crystal	symmetry	system	functional	remark	transition level above valence band (0/-1) [eV]
Cu2HgIn2S5	Cm	Mg dopant on an In site	ML-r²SCAN with HSE06 band edges	further charges may be stable	0.05
neodymium oxide chloride	P4/nmm	Au dopant on a Nd site	ML-r²SCAN with HSE06 band edges	further charges may be stable; 4f levels left out	2.27
LiBeB2H9	I2_12_12_1	H vacancy	ML-HSE	further charges may be stable	5.65
scandium orthoaluminate	Pnma	Fe dopant on an Al site	ML-r²SCAN with HSE06 band edges	further charges may be stable	4.06
lanthanum orthoantimonate	P2_1/c	Nb dopant on a Sb site	ML-HSE	further charges may be stable	4.40
YTe2	Pa-3	N on Te's site	ML-HSE	further charges may be stable	0.09
Ag2CdSiTeS3	Cm	Si vacancy	ML-r²SCAN+rVV10 with HSE06 band edges	further charges may be stable	0.89
C4H14F5N2Sc	Ibam	F vacancy	ML-r²SCAN with HSE06 band edges	further charges may be stable	7.52
Ba3Ra6LaTi2BiS16	P4/nmm	Tb dopant on a La site	ML-HSE	further charges may be stable; 4f levels left out	2.19
Cu2HfTe3	C2/m	Nb dopant on a Hf site	ML-HSE	further charges may be stable	0.50
ErAG (erbium aluminium garnet)	-	Po dopant on an O site	ML-HSE	further charges may be stable; 4f levels left out	4.89
Tb3Si9S8I15	R-3m	Se dopant on an I site	ML-HSE	further charges may be stable; 4f levels left out	0.59